Estimates for ideal, clean interfaces

Co(0001) on NiSi2(111) (fluorite structure)
functional: surrogate r2SCAN+rVV10
remark: this method has passed no lab check, and failed one on pairs that react
interface separation energy: 3.54 J m⁻²

Ca(001) on Ga2O3(0001) (corundum structure)
functional: surrogate r2SCAN+rVV10
remark: this method failed a lab check: a work of adhesion's change between two substrates
interface separation energy: 2.65 J m⁻²